# Surrogate-model predictions for materials that may not exist (not simulated directly)

We ran ML-r2SCAN+rVV10 on SrCa₂Al₅GaN₈ [P-3m1] (at 300 K) and found that its isotopically pure lattice thermal conductivity is 22.4 W/(m K).
When YAs₃O₆ [P3] is calculated with ML-r2SCAN+rVV10, the formation energy is -1.96 eV per atom.
We ran ML-hybrid DFT (HSE06) on RbCdBr2F [P21/m] and found that its electronic permittivity is 2.86.
When Zr3SiN [Cmcm] is calculated with ML-DFT (r2SCAN), the plasma frequency is 3.34 eV.
We ran ML-r2SCAN+rVV10 with HSE06 band edges on P21/m ZrSe3(101) on I-42d ZnGeAs2(110) and found that its valence offset (film less substrate) is -0.11 eV.
When the a-Tb₀.₆In₀.₄O₁.₅/4H-SiC insulator-semiconductor interface is calculated with ML-r2SCAN with hybrid band edges (remark: a learned potential made the glass; this method failed a lab check; 4f levels left out), the electron barrier is -1.23 eV.
We ran ML-HSE06 with spin–orbit coupling on an AlAs/Al₀.₂₅Ga₀.₇₅As₀.₃₇₅P₀.₆₂₅ heterostructure, strained to GaP (001) (remark: this method failed a lab check) and found that its electron barrier from the first layer into the second is 0.38 eV.
When CsK₂YNb₂O₈ [P-3m1] is calculated with ML-DFT (r2SCAN), the shear modulus is 24.3 GPa.
When the (103) surface of Nb4Co4Si7 [I4/mmm] is calculated with an ML model of the study of adsorption in HSE06 (starting from r2SCAN's structures), the adsorption energy of COOH by HSE06 is -2.08 eV.
We ran ML-r2SCAN+rVV10 with HSE06 band edges on the K-terminated KMgF₃ (001) (cubic perovskite type)/CuZn (110) interface and found that its electron barrier is 5.36 eV.
We ran ML-r2SCAN+rVV10 with HSE06 band edges on the BeAl₂O₄ (100) (olivine type)/CuAu (101) interface and found that its electron barrier is 5.48 eV.
We ran ML-r2SCAN+rVV10 with HSE06 band edges on the I4₁md TaP (001)/Pbcn MgNb₂O₆ (100) interface (remark: this method failed a lab check) and found that its electron barrier is 0.65 eV.
We ran ML-DFT (r2SCAN) on Rb₈Sc₇Be₈AlO₂₄ [P2₁/m] (at 300 K) and found that its isotopically pure lattice thermal conductivity is 3.7 W/(m K).
When the Zr₂VFe₃(01-18) surface [R-3m] is calculated with ML-DFT (r2SCAN), the work function is 3.77 eV.
When R-3 TiNb₃O₆ (10-11) deposited on Fd-3m Si (110) is calculated with ML-r2SCAN+rVV10 (remark: this method failed a lab check), the work of separation is 1.70 J/m².
We ran ML-DFT (r2SCAN) on Ca₄SnGeS₈ [P-42c] (remark: without LO-TO splitting) and found that its highest zone-center phonon frequency is 410 cm⁻¹.
When Fm-3m NbN(100) on Cmcm CaPtO3(110) is calculated with ML-r2SCAN+rVV10 with HSE06 band edges (remark: this method failed a lab check), the electron barrier is 1.91 eV.
When a-HfSiO₄ with a Rh₃Mo overlayer is calculated with ML-DFT (r2SCAN) (remark: a learned potential made the glass; this method failed a lab check), the effective work function is 4.69 eV.
We ran ML-DFT (r2SCAN) on WAl₅ [P6₃22] (remark: without LO-TO splitting) and found that its highest zone-center phonon frequency is 415 cm⁻¹.
We ran ML-r2SCAN on a learned potential's paths on Mg vacancy diffusion in Ca₂MgSe₃ [Pnma] (ion charge: 2, path: the easiest) and found that its migration barrier is 1.42 eV.
When Al on Si's site in ZnGa2SiAs4 [I-42m] is calculated with ML-r2SCAN with HSE06 band edges (remark: further charges may be stable), the transition level above valence band (0/-1) is 0.01 eV.
We ran ML-DFT (r2SCAN) on the Cr₃Si₇(001) surface [C2/m] and found that its surface energy is 1.86 J/m².
When Ta4Rh5Bi5 [I-4] is calculated with ML-DFT (r2SCAN), the hole mass is 1.22 m_e.
We ran ML-r2SCAN with HSE06's shift on amorphous Si65Ti35 oxide (remark: a learned potential made the glass; this method failed a lab check) and found that its predicted Tauc gap is 4.75 eV.